# Predictions of a model fitted to DFT for possibly hypothetical materials

We ran ML-r2SCAN+D3 on Ge13S76Se11 glass (remark: a learned potential made the glass) and found that its estimated E_gap (excl. tail states) is 2.31 eV.
When amorphous Sb11Ga13Se58Te18 is calculated with ML-HSE (remark: a learned potential made the glass), the estimated E_gap (excl. tail states) is 1.49 eV.